Approximate values from a learned model for possibly hypothetical materials (not simulated directly)

Q: What does ML-DFT-r2SCAN give for YRu$_{2}$Mo in R$\bar{3}$m?
A: The shear modulus is 49 GPa.

Q: What does ML-DFT-r2SCAN give for TiMnIrSn in P$\bar{6}$m2?
A: The shear modulus is 49 GPa.

Task: estimate the ML-DFT-PBEsol result for Zn$_{2}$Ga$_{6}$Al$_{3}$ in R$\bar{3}$m.
Answer: shear modulus 14 GPa

Task: estimate the ML-DFT-r2SCAN result for Ag$_{2}$CuSnTe$_{4}$ in Pmmn.
Answer: shear modulus 13 GPa

Q: What does ML-DFT-r2SCAN give for Ga$_{2}$Ni$_{2}$PdRhAu$_{18}$ in P3m1?
A: The shear modulus is 22 GPa.

Task: estimate the ML-r2SCAN+rVV10 result for C$_{8}$H$_{14}$N$_{4}$O$_{4}$ in P$\bar{1}$.
Answer: shear modulus 7 GPa

Q: What does ML-DFT-r2SCAN give for Li24S11O45 in P1?
A: The shear modulus is 25 GPa.

Q: What does ML-DFT-PBEsol give for BaAgB9O15 in R3c?
A: The shear modulus is 15 GPa.

Q: What does ML-r2SCAN+rVV10 give for YTiBi$_{2}$ in P$\bar{4}$m2?
A: The shear modulus is 30 GPa.

Q: What does ML-DFT-r2SCAN give for Ta9Ir8AuSn2Ge7 in Imm2?
A: The shear modulus is 80 GPa.

Task: estimate the ML-r2SCAN+rVV10 result for RbTaMoSe$_{4}$ in P$\bar{1}$.
Answer: shear modulus 22 GPa

Q: What does ML-DFT-r2SCAN give for cadmium gallium telluride in I$\bar{4}$?
A: The shear modulus is 18 GPa.